| crystal | symmetry | system | theory | ionization potential [eV] |
|---|---|---|---|---|
| CoNbSi | F-43m | (100)-oriented surface | ML-r2SCAN+rVV10 | 4.01 |
| BiVS4 | I41/amd | (100) surface | ML-r2SCAN+rVV10 | 6.43 |
| ordered CaCd0.5Zn0.5S2 | I-42m | (001)-oriented surface | ML-r2SCAN+rVV10 | 5.88 |
| ordered Ba0.4Ca0.6O | P-3m1 | (10-10)-oriented surface | ML-r²SCAN | 3.28 |
| BeRuBr6 | P-1 | (100) surface | ML-r²SCAN | 6.56 |
| lanthanum pyrosilicate | Pnma | (101)-oriented surface | ML-r²SCAN | 5.25 |
| Mo3K2Se18 | P21 | (001)-oriented surface | ML-r2SCAN+rVV10 | 4.93 |
| YBa4SbSe4 | C2/m | (021)-oriented surface | ML-r2SCAN+rVV10 | 3.33 |
| Ga3InBi2O9 | P63cm | (11-20)-oriented surface | ML-r²SCAN | 6.25 |
| K8Sb2Se | P3m1 | (0001)-oriented surface | ML-r²SCAN | 2.17 |
| HfVO4H | P-1 | (010)-oriented surface | ML-r2SCAN+rVV10 | 4.56 |
| CdCaRbBr5 | C2/c | (023)-oriented surface | ML-r2SCAN+rVV10 | 6.86 |
| NbBaF6 | P-1 | (010)-oriented surface | ML-r2SCAN+rVV10 | 3.95 |
| In2Lu13CoO24 | P-1 | (110) surface | ML-r²SCAN | 4.84 |
| TlSeO | C2 | (201) surface | ML-r2SCAN+rVV10 | 4.83 |
| BaSr2P2O8 | R3m | (10-11)-oriented surface | ML-r2SCAN+rVV10 | 4.73 |
| Ti2SrO5 | Cmcm | (010)-oriented surface | ML-r²SCAN | 5.99 |
| Zn2TeS | Pmc21 | (110) surface | ML-r2SCAN+rVV10 | 5.76 |
| SnMg3O | Pm-3m | (211)-oriented surface | ML-r²SCAN | 3.65 |
| titanium(IV) oxide | I41/amd | (001)-oriented surface | ML-r²SCAN | 7.20 |
| CaSb2Te4 | R-3m | (10-17)-oriented surface | ML-r2SCAN+rVV10 | 4.85 |
| TaNbCo2Cu6Sb2O12 | C2/m | (010) surface | ML-r²SCAN | 4.61 |
| MgP2 | P21/c | (11-3)-oriented surface | ML-r²SCAN | 4.58 |
| indium orthoarsenate | Pbcn | (001)-oriented surface | ML-r2SCAN+rVV10 | 8.12 |
| Pb4Bi2Se7 | R-3m | (0001) surface | ML-r2SCAN+rVV10 | 5.88 |
| BaCdSe2 | R-3m | (0001) surface | ML-r2SCAN+rVV10 | 5.74 |
| InAl7SbAs7Se8 | Pm | (010)-oriented surface | ML-r2SCAN+rVV10 | 5.39 |
| stillwellite-type barium borophosphate | - | (10-10)-oriented surface | ML-r²SCAN | 6.87 |
| Ba2H2Se | Ibam | (110)-oriented surface | ML-r²SCAN | 4.50 |
| Sc2MgO4 | Pnma | (001)-oriented surface | ML-r²SCAN | 6.67 |
| MnCdO3 | R-3 | (01-15)-oriented surface | ML-r2SCAN+U | 6.43 |
| chalcopyrite lithium aluminum ditelluride | - | (001)-oriented surface | ML-r2SCAN+rVV10 | 5.82 |